ML-r2SCAN meta-GGA gives Fe2PtAl2 [I4/mmm] a plasma frequency ωp of 5.5 eV. ML-r2SCAN meta-GGA predicts that Nd4HfCN4O4 [P-3m1] has a CBM effective mass of 0.9 m_e.